# Surrogate-model predictions for possibly hypothetical materials

ML-r2SCAN predicts that LaGaO2S (P4mm) has a shear modulus of elasticity of 53 GPa.